# Properties predicted by machine learning for known or invented materials (not calculations)

At the ML-r2SCAN level, BO4Sb [C2/c] shows a total infrared intensity of 5621 km/mol.